Crystal & Symmetry & Theory & Result \\
\hline
CaOs$_4$Ge$_{12}$ & No. 204 & ML-DFT (r2SCAN) & bulk modulus B 134 GPa \\
SrF$_2$(110)/TiN(001) interface & - & ML-r2SCAN+rVV10 & film–substrate separation 2.21 Å \\